Task: estimate the ML-r2SCAN result for orthorhombic Y2Sc3Nb15C15 (space group Immm, No. 71).
Answer: modulus of elasticity in shear 140 GPa

Q: What does ML-r2SCAN give for a (110) slab of tetragonal Y3SiN4H (space group I4/mcm, No. 140)?
A: The E_surf is 1.58 J/m².

Task: estimate the ML-r²SCAN+rVV10 result for amorphous In61Ga25Mg14 oxide (remark: a learned potential made the glass).
Answer: E_form -1.96 eV/atom

Task: estimate the ML-HSE06 on a learned potential's paths result for S interstitial migration in orthorhombic Sr2AlSbS5 (space group Cmc2_1, No. 36) (path: the easiest).
Answer: barrier height for migration 0.49 eV